Machine-learning estimates, not calculations

[estimated HSE06] m-hafnium(IV) oxide, defect pair of substitutional Sc on the Hf site and substitutional Cd on the Hf site (Sc_{Hf}–Cd_{Hf}): E_bind (neutral pair from neutral constituents, energy released on pairing) = 0.74 eV